Cu(100)–1L-HfSe2 interface
functional: ML-r2SCAN+rVV10
rigid work of separation: 0.94 J m⁻²

ZrN(100)–1L-PdS2 interface
functional: ML-r2SCAN+rVV10
rigid work of separation: 2.77 J m⁻²

RuO2(110)–1L-WSe2 interface
functional: ML-r2SCAN+rVV10
rigid work of separation: 0.42 J m⁻²

VTe2–1L-arsenene interface
functional: ML-r2SCAN+rVV10
rigid work of separation: 0.26 J m⁻²

Zn(0001)–1L-Sb2Te3 interface
functional: ML-r2SCAN+rVV10
rigid work of separation: 0.49 J m⁻²

Ag(111)–1L-GaTe interface
functional: ML-r2SCAN+rVV10
rigid work of separation: 0.62 J m⁻²

Nb(110)–1L-WSi2N4 interface
functional: ML-r2SCAN+rVV10
rigid work of separation: 0.46 J m⁻²

Hf(0001)–1L-ZrS2 interface
functional: ML-r2SCAN+rVV10
rigid work of separation: 3.24 J m⁻²

Mg(0001)–1L-α-In2Se3 (tetrahedral In down) interface
functional: ML-r2SCAN+rVV10
rigid work of separation: 1.00 J m⁻²

VS2–1L-GaTe interface
functional: ML-r2SCAN+rVV10
rigid work of separation: 0.27 J m⁻²

Pt3Sn(111)–1L-phosphorene interface
functional: ML-r2SCAN+rVV10
rigid work of separation: 2.09 J m⁻²

AuAl2(111)–1L-antimonene interface
functional: ML-r2SCAN+rVV10
rigid work of separation: 0.87 J m⁻²

Td-WTe2–1L-BiOI interface
functional: ML-r2SCAN+rVV10
rigid work of separation: 0.21 J m⁻²

graphite–1L-MoSSe (S side down) interface
functional: ML-r2SCAN+rVV10
rigid work of separation: 0.33 J m⁻²

monolayer SnO on Rh(111)
functional: ML-r2SCAN+rVV10
rigid work of separation: 2.33 J m⁻²

Ru(0001)–1L-GeS interface
functional: ML-r2SCAN+rVV10
rigid work of separation: 2.50 J m⁻²

monolayer GaS on Pt(100)
functional: ML-r2SCAN+rVV10
rigid work of separation: 1.28 J m⁻²

Pb(100)–1L-Bi2Se3 interface
functional: ML-r2SCAN+rVV10
rigid work of separation: 0.41 J m⁻²

Fe(100)–1L-MoSi2N4 interface
functional: ML-r2SCAN+rVV10
rigid work of separation: 0.50 J m⁻²

TiTe2–1L-ZrS3 interface
functional: ML-r2SCAN+rVV10
rigid work of separation: 0.28 J m⁻²

monolayer MoSSe (S side down) on Rh(110)
functional: ML-r2SCAN+rVV10
rigid work of separation: 1.83 J m⁻²

Cd(0001)–1L-GaSe interface
functional: ML-r2SCAN+rVV10
rigid work of separation: 0.34 J m⁻²

AuIn2(111)–1L-BiOBr interface
functional: ML-r2SCAN+rVV10
rigid work of separation: 0.28 J m⁻²

PdBi2–1L-WSSe (S side down) interface
functional: ML-r2SCAN+rVV10
rigid work of separation: 0.35 J m⁻²

Td-MoTe2–1L-WSi2N4 interface
functional: ML-r2SCAN+rVV10
rigid work of separation: 0.27 J m⁻²

VS2–1L-α-In2Se3 (octahedral In down) interface
functional: ML-r2SCAN+rVV10
rigid work of separation: 0.25 J m⁻²

NbS2–1L-WSe2 interface
functional: ML-r2SCAN+rVV10
rigid work of separation: 0.36 J m⁻²

Zn(10-10)–1L-MoSi2N4 interface
functional: ML-r2SCAN+rVV10
rigid work of separation: 0.34 J m⁻²

monolayer GeS on HfTe2
functional: ML-r2SCAN+rVV10
rigid work of separation: 0.27 J m⁻²

Sb(01-12)–1L-MoTe2 interface
functional: ML-r2SCAN+rVV10
rigid work of separation: 0.37 J m⁻²

monolayer SnS2 on Ag(111)
functional: ML-r2SCAN+rVV10
rigid work of separation: 0.88 J m⁻²

monolayer MoSe2 on Bi(01-12)
functional: ML-r2SCAN+rVV10
rigid work of separation: 0.36 J m⁻²